Neural-network predictions for known or invented materials

When the Cr₃B (1 1 0) surface (space group I4̄) is calculated with ML-DFT (r2SCAN), the directionally averaged tensile surface stress is 0.2 N/m.
We ran ML-DFT (r2SCAN) on the (010) surface of Al2SiO5 (space group P21/c) and found that its directionally averaged tensile surface stress is 0.8 N/m.